Estimates for ideal, clean interfaces

* P6/mmm MgB2(10-11) on R-3m Sb(0001): estimated r2SCAN+rVV10 interfacial work of separation 0.85 J/m²